| Formula | Theory | Remark | DC dielectric constant |
|---|---|---|---|
| amorphous Hf58Si32Ti10 oxide | ML-r2SCAN | a learned potential made the glass | 12.7 |
| glassy (HfO₂)₀.₈₃₇(P₂O₅)₀.₁₆₃ | ML-r2SCAN | a learned potential made the glass | 12.6 |
| glassy (WO₃)₀.₇₀₁(Y₂O₃)₀.₂₉₉ | ML-r2SCAN | a learned potential made the glass | 13.5 |
| amorphous Al64B20Hf10O6 at 1.943 g/cm³ | ML-r2SCAN | a learned potential made the glass | 15.0 |
| amorphous Si72K22Zn6 oxide | ML-r2SCAN | a learned potential made the glass | 5.34 |
| glassy (SiO₂)₀.₇₆₁(P₂O₅)₀.₁₀₈(CaO)₀.₁₀₂(Ta₂O₅)₀.₀₂₈ | ML-r2SCAN | a learned potential made the glass | 4.97 |
| amorphous Sr74Zr17Mg9 oxide | ML-r2SCAN | a learned potential made the glass | 14.8 |
| glassy (SiO₂)₀.₆(TiO₂)₀.₄ | ML-r2SCAN | a learned potential made the glass | 7.5 |
| glassy B₀.₄₉Al₀.₃Si₀.₁₃Ba₀.₀₈O₀.₈₆N₀.₄₄₃ | ML-r2SCAN | a learned potential made the glass | 6.89 |
| amorphous Al36Ni34B30 oxynitride with 55% N | ML-r2SCAN | a learned potential made the glass | 9.7 |
| glassy (SnO₂)₀.₆₁₁(In₂O₃)₀.₁₉₈(MgO)₀.₁₉₂ | ML-r2SCAN | a learned potential made the glass | 14.7 |
| glassy H₄₁B₃₆N₂₃ (2.067 g/cm3) | ML-r2SCAN | a learned potential made the glass | 6.27 |
| glassy Si₀.₅₈Al₀.₃₂Nb₀.₁O₁.₃₂₈N₀.₃₇₅ | ML-r2SCAN | a learned potential made the glass | 7.21 |
| glassy Al₆₀N₄₀ (at.%, 2.535 g/cm3) | ML-r2SCAN | a learned potential made the glass | 9.8 |
| amorphous Ta50Bi33Ge17 oxide | ML-r2SCAN | a learned potential made the glass | 20.0 |
| amorphous Si69Y23Ni8 oxynitride with 46% N | ML-r2SCAN | a learned potential made the glass | 10.3 |
| glassy aluminum hafnium oxynitride (Hf/(Al+Hf) = 0.22, N/(N+O) = 0.22) | ML-r2SCAN | a learned potential made the glass | 11.7 |
| glassy Te₃₄S₆₆ | ML-r2SCAN | a learned potential made the glass | 14.2 |
| glassy (ZnO)₀.₈₃₈(ZrO₂)₀.₁₅₂(In₂O₃)₀.₀₁ | ML-r2SCAN | a learned potential made the glass | 14.8 |
| glassy (SiO₂)₀.₅₈₁(TiO₂)₀.₂₅₈(La₂O₃)₀.₀₇₅(CaO)₀.₀₈₆ | ML-r2SCAN | a learned potential made the glass | 10.4 |
| glassy Al₀.₃₅Hf₀.₂₈Si₀.₂₃Zr₀.₁₄O₁.₃₂₇N₀.₃₃₂ | ML-r2SCAN | a learned potential made the glass | 13.1 |
| glassy Si₁₉As₇Sb₁₁Se₆₃ | ML-r2SCAN | a learned potential made the glass | 9.4 |
| amorphous Sn31S69 | ML-r2SCAN | a learned potential made the glass | 12.8 |
| amorphous Hf43La26Sr16Mg15 oxide | ML-r2SCAN | a learned potential made the glass | 18.7 |